ML estimates for materials that may not exist:

compound  symmetry  case  method  result
Ag₂PbSI₂  Cmc2₁  (3 1 0)-oriented surface  ML-r²SCAN+rVV10  specific surface energy 0.27 J m-2
InSnSe₂ (indium tin selenide)  R3̄m  -  ML-HSE06  predicted VBM–CBM gap 0.00 eV